Estimated by a model fitted to DFT

- Tl(0001) on Mg-ended MgB2(0001) (aluminium diboride structure): ML-predicted r²SCAN+rVV10 (remark: this method has passed no lab check, and failed one on pairs that react) reversible work per unit area to separate the interface into two free surfaces 1.3 J/m^2
- P6_3cm YInO3(10-10) grown on I-42m Cu2CdGeTe4(001): ML-predicted r²SCAN+rVV10 work per unit area to separate the interface into two free surfaces 0.8 J/m^2
- Pm-3m TiIr3(110) grown on Pm-3m BaMoO3(100): ML-predicted r²SCAN+rVV10 work per unit area to separate the interface into two free surfaces 3.1 J/m^2
- F-43m AlSb(110) grown on I4/mcm KN3(001): ML-predicted r²SCAN+rVV10 work per unit area to separate the interface into two free surfaces 0.4 J/m^2
- Pm-3m ScRh3(100) grown on P-4m2 Si3Ge(110) [diamond structure (100)]: ML-predicted r²SCAN+rVV10 (remark: this method failed a lab check: work of separation) work per unit area to separate the interface into two free surfaces 5.1 J/m^2
- P4/mmm CuAu(110) grown on P6_3/mmc Cd(0001): ML-predicted r²SCAN+rVV10 work per unit area to separate the interface into two free surfaces 2 J/m^2
- Tl(0001)/NiSi(111) stack: ML-predicted r²SCAN+rVV10 (remark: this method has passed no lab check, and failed one on pairs that react) reversible work per unit area to separate the interface into two free surfaces 1.5 J/m^2
- P-3m1 MgBr2(0001) grown on I-42d AgGaS2(110): ML-predicted r²SCAN+rVV10 work per unit area to separate the interface into two free surfaces 0.2 J/m^2